Rough figures, taken from calculations and perturbed at random

{"compound": "rhombohedral LaAlO3", "space_group": "R-3c", "system": "Mg on Al's site next to N on O's site", "method": "approximate DFT-HSE06", "(3+/4+) CTL above the VBM [eV]": 0.08}
{"compound": "β-Ga2O3", "space_group": "C2/m", "system": "Al on Ga's site next to Mg on Ga's site", "method": "approximate DFT-HSE06", "(0/+) CTL above the VBM [eV]": 0.53}
{"compound": "anatase TiO₂", "system": "complex formed by substitutional nitrogen on the oxygen site and substitutional yttrium on the titanium site (N(O)–Y(Ti))", "method": "approximate DFT-HSE06", "remark": "N_O–Y_Ti(+4) has rearranged away from the named sites; N_O–Y_Ti(+4) may not be converged; the host may rearrange around N_O–Y_Ti(+4)", "(+/4+) CTL above the VBM [eV]": 2.01}
{"compound": "monoclinic HfO₂", "space_group": "P2₁/c", "system": "complex formed by substitutional lutetium on the hafnium site and substitutional silicon on the hafnium site (Lu(Hf)–Si(Hf))", "method": "approximate DFT-HSE06", "remark": "some electrons of Lu_Hf–Si_Hf(-2) may be the host's own", "(2-/-) CTL above the VBM [eV]": 5}
{"compound": "bixbyite Y₂O₃", "system": "complex formed by substitutional hafnium on the yttrium site and substitutional silicon on the yttrium site (Hf(Y)–Si(Y))", "method": "approximate DFT-HSE06", "(2-/-) CTL above the VBM [eV]": 5.63}
{"compound": "monoclinic ZrO₂", "system": "complex formed by substitutional carbon on the oxygen site and substitutional titanium on the zirconium site (C(O)–Ti(Zr))", "method": "approximate DFT-HSE06", "remark": "some electrons of C_O–Ti_Zr(-3) may be the host's own", "(3-/2-) CTL above the VBM [eV]": 5.19}
{"compound": "GaN", "system": "complex formed by substitutional boron on the gallium site and substitutional lithium on the gallium site (B(Ga)–Li(Ga))", "method": "approximate DFT-HSE06", "remark": "the host may rearrange around B_Ga–Li_Ga(+2); the host may rearrange around B_Ga–Li_Ga(+1)", "(+/2+) CTL above the VBM [eV]": 0.19}
{"compound": "AlN", "system": "complex formed by substitutional zirconium on the aluminum site and substitutional zirconium on the aluminum site (Zr(Al)–Zr(Al))", "method": "approximate DFT-HSE06", "(2-/-) CTL above the VBM [eV]": 4.94}
{"compound": "CuAu-type In₀.₅Ga₀.₅As", "system": "complex formed by substitutional beryllium on the gallium site and an indium vacancy defect (Be(Ga)–v(In)), ordered alloy phase", "method": "approximate DFT-HSE06", "remark": "Be_Ga–v_In(0) can rearrange into a lower defect; the host may rearrange around Be_Ga–v_In(0); Be_Ga–v_In can rearrange into a lower defect", "(2-/0) CTL above the VBM [eV]": 0.38}
{"compound": "α-quartz SiO₂", "space_group": "P3₂21", "system": "complex formed by substitutional hafnium on the silicon site and a silicon vacancy defect (Hf(Si)–v(Si))", "method": "approximate DFT-HSE06", "remark": "a lower state of Hf_Si–v_Si(+1) may be missing; Hf_Si–v_Si can rearrange into a lower defect", "(0/+) CTL above the VBM [eV]": 0.94}
{"compound": "monoclinic ordered Hf₀.₅Zr₀.₅O₂", "space_group": "Pc", "system": "complex formed by substitutional lanthanum on the hafnium site and substitutional silicon on the hafnium site (La(Hf)–Si(Hf)), ordered alloy phase", "method": "approximate DFT-HSE06", "remark": "La_Hf–Si_Hf(-1) can rearrange into a lower defect; some electrons of La_Hf–Si_Hf(-3) may be the host's own", "(3-/-) CTL above the VBM [eV]": 5.4}
{"compound": "AlAs", "system": "complex formed by substitutional oxygen on the arsenic site and substitutional tellurium on the arsenic site (O(As)–Te(As))", "method": "approximate DFT-HSE06", "remark": "the host may rearrange around O_As–Te_As(0)", "(0/2+) CTL above the VBM [eV]": 0.78}
{"compound": "ZrSiO4", "space_group": "I41/amd", "system": "vacancy of Zr next to interstitial H", "method": "approximate DFT-HSE06", "remark": "the host may rearrange around v_Zr–H_i(+2); a lower state of v_Zr–H_i(+2) may be missing; the host may rearrange around v_Zr–H_i(+1)", "(+/2+) CTL above the VBM [eV]": 1.23}
{"compound": "alpha-Al₂O₃", "space_group": "R3̄c", "system": "complex formed by substitutional lanthanum on the aluminum site and substitutional lanthanum on the aluminum site (La(Al)–La(Al))", "method": "approximate DFT-HSE06", "acceptor ionization energy (-/0) [eV]": 8.44}
{"compound": "monoclinic InGaZnO₄", "space_group": "P2/m", "system": "complex formed by gallium on the zinc site and zinc on the gallium site (Ga(Zn)–Zn(Ga)), ordered alloy phase", "method": "approximate DFT-HSE06", "(0/+) CTL above the VBM [eV]": 0.49}
{"compound": "ZnTe", "space_group": "F-43m", "system": "Al on Zn's site next to a vacancy of Te", "method": "approximate DFT-HSE06", "remark": "Al_Zn–v_Te can rearrange into a lower defect", "(+/3+) CTL above the VBM [eV]": 0.82}